crystal, functional, remark, unrelaxed work of separation [J/m²]
Pd3In/Al2O3, ML-r2SCAN, a learned potential made the glass, 0.85
"crystalline Mo3Sr/ZrO2, with 4.5 interfacial O atoms per nm²", ML-r2SCAN, a learned potential made the glass, 3.20
largely disordered Ta3Y on amorphous ZrO2 with 7 O/nm² between them, ML-r2SCAN, a learned potential made the glass, 3.57
crystalline MoNbC2 on amorphous ZrO2, ML-r2SCAN, a learned potential made the glass, 1.45
crystalline Ru3W/HfSiO4, ML-r2SCAN, a learned potential made the glass, 1.30
Ir3Be/Al2O3, ML-r2SCAN, a learned potential made the glass, 2.11
"crystalline Cd3WN4/ZrO2, with 4.5 interfacial O atoms per nm²", ML-r2SCAN, a learned potential made the glass, 3.11
"Zr3Ni/HfO2, with 4.5 interfacial O atoms per nm²", ML-r2SCAN, a learned potential made the glass, 3.63
crystalline MoTiN2/ZrO2, ML-r2SCAN, a learned potential made the glass, 2.13
largely disordered MgIr/HfSiO4, ML-r2SCAN, a learned potential made the glass, 2.74
Pd3La/Al2O3, ML-r2SCAN, a learned potential made the glass, 1.93
largely disordered TlTc/HfO2, ML-r2SCAN, a learned potential made the glass, 0.66
"crystalline Nb3HfN4/HfSiO4, with 4.5 interfacial O atoms per nm²", ML-r2SCAN, a learned potential made the glass, 3.05
Mo3Cu/Al2O3, ML-r2SCAN, a learned potential made the glass, 1.78
Cu3Cd/Al2O3, ML-r2SCAN, a learned potential made the glass, 0.75
Re3Pt on amorphous Al2O3, ML-r2SCAN, a learned potential made the glass, 1.75
CaPt on amorphous HfO2 with 2 O/nm² between them, ML-r2SCAN, a learned potential made the glass, 2.90
AgNi/ZrO2, ML-r2SCAN, a learned potential made the glass, 0.72
crystalline Mn3ZrC4/HfSiO4, ML-r2SCAN, a learned potential made the glass, 1.17
"largely disordered AlIr/HfO2, with 4.5 interfacial O atoms per nm²", ML-r2SCAN, a learned potential made the glass, 4.20
"crystalline Ta3NbN4/Al2O3, with 7 interfacial O atoms per nm²", ML-r2SCAN, a learned potential made the glass, 3.72
Pt3Y/HfO2, ML-r2SCAN, a learned potential made the glass, 2.53
Rh3Pd/HfO2, ML-r2SCAN, a learned potential made the glass, 1.54
"crystalline Nb3Al/ZrO2, with 7 interfacial O atoms per nm²", ML-r2SCAN, a learned potential made the glass, 2.68
Zr on amorphous HfSiO4, ML-r2SCAN, a learned potential made the glass, 2.76
"CrMn/HfO2, with 7 interfacial O atoms per nm²", ML-r2SCAN, a learned potential made the glass, 2.86
"largely disordered Nb3Ba/Al2O3, with 4.5 interfacial O atoms per nm²", ML-r2SCAN, a learned potential made the glass, 2.45
"crystalline ZrAlN2/HfO2, with 2 interfacial O atoms per nm²", ML-r2SCAN, a learned potential made the glass, 3.94
"crystalline Ti3HfN4/ZrO2, with 2 interfacial O atoms per nm²", ML-r2SCAN, a learned potential made the glass, 3.71
Ba3Ca/ZrO2, ML-r2SCAN, a learned potential made the glass, 3.04
"crystalline W3Ta/HfO2, with 7 interfacial O atoms per nm²", ML-r2SCAN, a learned potential made the glass, 3.06
"largely disordered IrLu/ZrO2, with 2 interfacial O atoms per nm²", ML-r2SCAN, a learned potential made the glass, 4.92